Estimates, from a fitted model

Each compound, then its ML-estimated formation energy [eV/atom]
U2O3: -3.39
Pu3Zn: -0.27
UMo2O9: -2.37
NpBi3: -0.40
Cs2O7U2: -3.07
U3Ge [P4_2/n, No. 86]: -0.26
Th2Mn3Cd7: -0.13
UAl2 [P6/mmm, No. 191]: -0.31